Machine-learning estimates, not calculations

With ML-estimated r2SCAN+rVV10, we obtain for IrO2(100) grown on CdTe(110) (remark: this method failed a lab check: work of separation) a work per unit area to separate the interface into two free surfaces of 1.2 J/m^2.

Calculations on HoHg(110) grown on SiC2N4(110) with ML-estimated r2SCAN+rVV10 (remark: this method failed a lab check: work of separation) yield a work per unit area to separate the interface into two free surfaces of 1.42 J/m^2.

With ML-estimated r2SCAN+rVV10, we obtain for Rh(001) on VC(110) (rock salt structure) (remark: this method has passed no lab check, and failed one on pairs that react) a reversible work per unit area to separate the interface into two free surfaces of 5.25 J/m^2.

Calculations on IrO2(110) grown on NbRu(101) with ML-estimated r2SCAN+rVV10 yield a work per unit area to separate the interface into two free surfaces of 4.55 J/m^2.

Calculations on Pd3Te2(110) grown on Ag3PSe4(010) with ML-estimated r2SCAN+rVV10 (remark: this method failed a lab check: work of separation) yield a work per unit area to separate the interface into two free surfaces of 0.83 J/m^2.

Calculations on Pm-3m ScAl3(111) on R-3 NaBiO3(0001) with ML-estimated r2SCAN+rVV10 (remark: this method failed a lab check: work of separation) yield a work per unit area to separate the interface into two free surfaces of 6.24 J/m^2.

With ML-estimated r2SCAN+rVV10, we obtain for Pm-3m NbO(100) on Fm-3m NbN(100) a work per unit area to separate the interface into two free surfaces of 4.69 J/m^2.

With ML-estimated r2SCAN+rVV10, we obtain for CuSe2(101) grown on Mo2GaC(10-10) a work per unit area to separate the interface into two free surfaces of 1.51 J/m^2.

Calculations on NbP(001) grown on Ag(100) with ML-estimated r2SCAN+rVV10 yield a work per unit area to separate the interface into two free surfaces of 2.92 J/m^2.

With ML-estimated r2SCAN+rVV10, we obtain for Ni3Si(100) grown on VB(010) a work per unit area to separate the interface into two free surfaces of 6.14 J/m^2.

With ML-estimated r2SCAN+rVV10, we obtain for MoP2(111) grown on ScB2(11-20) a work per unit area to separate the interface into two free surfaces of 2.99 J/m^2.

With ML-estimated r2SCAN+rVV10, we obtain for Al(100) grown on Pd13Te3(100) a work per unit area to separate the interface into two free surfaces of 3.92 J/m^2.

With ML-estimated r2SCAN+rVV10, we obtain for Fm-3m LaTe(100) on P-6m2 MoP(10-11) a work per unit area to separate the interface into two free surfaces of 2 J/m^2.

With ML-estimated r2SCAN+rVV10, we obtain for Fm-3m NbN(100) on Pm-3m Rb3AuO(110) (remark: this method failed a lab check: work of separation) a work per unit area to separate the interface into two free surfaces of 0.42 J/m^2.

Calculations on Ru(10-10) grown on CaMoO4(101) with ML-estimated r2SCAN+rVV10 (remark: this method failed a lab check: work of separation) yield a work per unit area to separate the interface into two free surfaces of 1.2 J/m^2.

With ML-estimated r2SCAN+rVV10, we obtain for tetragonal YSi2(001) grown on CaF2(110) (remark: this method failed a lab check: work of separation) a work per unit area to separate the interface into two free surfaces of 0.44 J/m^2.

Calculations on PtIn2(111) grown on TlInS2(10-12) with ML-estimated r2SCAN+rVV10 (remark: this method failed a lab check: work of separation) yield a work per unit area to separate the interface into two free surfaces of 0.71 J/m^2.

Calculations on GeSe(001) grown on CaMoO4(001) with ML-estimated r2SCAN+rVV10 yield a work per unit area to separate the interface into two free surfaces of 0.28 J/m^2.

Calculations on Cd(0001) on top of calcium hexaboride-type YB6(111) with ML-estimated r2SCAN+rVV10 (remark: this method has passed no lab check, and failed one on pairs that react) yield a reversible work per unit area to separate the interface into two free surfaces of 0.9 J/m^2.

With ML-estimated r2SCAN+rVV10, we obtain for ZnAl2S4(111) grown on cubic ZrO2(111) a work per unit area to separate the interface into two free surfaces of 1.43 J/m^2.

Calculations on Th(111) grown on Th2N2Te(101) with ML-estimated r2SCAN+rVV10 (remark: this method failed a lab check: work of separation) yield a work per unit area to separate the interface into two free surfaces of 1.45 J/m^2.

With ML-estimated r2SCAN+rVV10, we obtain for TaSi2(10-10) grown on GaP(110) (remark: this method failed a lab check: work of separation) a work per unit area to separate the interface into two free surfaces of 1.97 J/m^2.

Calculations on Pm-3m Ti3AlN(100) on P63/mmc Ru(0001) with ML-estimated r2SCAN+rVV10 yield a work per unit area to separate the interface into two free surfaces of 4.5 J/m^2.

Calculations on TaP(001) grown on Pt2Ge3(201) with ML-estimated r2SCAN+rVV10 yield a work per unit area to separate the interface into two free surfaces of 3.89 J/m^2.

With ML-estimated r2SCAN+rVV10, we obtain for V5Si3(101) grown on Li2CN2(101) (remark: this method failed a lab check: work of separation) a work per unit area to separate the interface into two free surfaces of 1.24 J/m^2.

With ML-estimated r2SCAN+rVV10, we obtain for PtGe2(010) grown on ScPt3(100) a work per unit area to separate the interface into two free surfaces of 3.33 J/m^2.

Calculations on Ti2N(110) grown on Ca3AsN(110) with ML-estimated r2SCAN+rVV10 (remark: this method failed a lab check: work of separation) yield a work per unit area to separate the interface into two free surfaces of 2.11 J/m^2.

With ML-estimated r2SCAN+rVV10, we obtain for Ni3Si(110) grown on rhombohedral Al2O3(11-23) (remark: this method failed a lab check: work of separation) a work per unit area to separate the interface into two free surfaces of 2.23 J/m^2.

Calculations on PdTe(0001) grown on TiSi(001) with ML-estimated r2SCAN+rVV10 yield a work per unit area to separate the interface into two free surfaces of 2.73 J/m^2.

With ML-estimated r2SCAN+rVV10, we obtain for LiPd(10-11) grown on tetragonal MoO2(001) a work per unit area to separate the interface into two free surfaces of 2.28 J/m^2.

Calculations on V(110) grown on AgScO2(0001) with ML-estimated r2SCAN+rVV10 (remark: this method failed a lab check: work of separation) yield a work per unit area to separate the interface into two free surfaces of 2.19 J/m^2.

Calculations on I-4 ZnGa2Te4(100) on R-3m CuCrO2(01-12) with ML-estimated r2SCAN+rVV10 yield a work per unit area to separate the interface into two free surfaces of 0.56 J/m^2.